ML estimates for real and hypothetical materials (not simulated directly)

According to ML-r2SCAN meta-GGA, a (0001)-oriented surface of Al1 Ga1 In1 N3 (P-3) has an ionization potential of 5.3 eV.